Estimates, from a fitted model

Columns: ML-estimated elastic stiffness constant C33 [GPa]; ML-estimated atomic volume [Å³]; ML-estimated highest Raman-active frequency [cm-1]; ML-estimated linear thermal expansivity [10⁻⁶/K]
Ba2ClF3, 77, 21, 300, 24.2
Ir0.6Mo0.4, 629, 14.5, 240, 6.3
Ce2Ga9Ge2Mn, 132, 18.9, 270, 16.8
BiCr, 86, 22, 200, 13.0
Ti3In [P63/mmc], 216, 18.1, 270, 10.9
Ga3Ge, 103, 19.7, 230, 16.8